compound, method, remark, electron injection barrier [eV]
CuZn(110)/1L ZrNCl junction, ML-r²SCAN+rVV10 with HSE06 band edges, this method failed a lab check, 0.3
IrO2(110)/1L Sb2Te3 junction, ML-r²SCAN+rVV10 with HSE06 band edges, this method failed a lab check, 0.1
IrO2(110)/1L phosphorene junction, ML-r²SCAN+rVV10 with HSE06 band edges, this method failed a lab check, 0.3
Zn(0001)/1L InSe junction, ML-r²SCAN+rVV10 with HSE06 band edges, this method failed a lab check, 0.2